Surrogate-model predictions

Within surrogate HSE06 hybrid DFT, substitutional S on the O site complexed with substitutional Li on the Hf site in monoclinic HfO2 (remark: shallow levels aren't counted) is found to have a transition level (5+/3+) below Ec of 4.46 eV.
The O vacancy complexed with substitutional C on the O site in rutile SnO2 (P42/mnm) was studied in ML-estimated HSE06 hybrid DFT (remark: shallow levels aren't counted), where its transition level (4+/2+) below Ec equals 1.21 eV.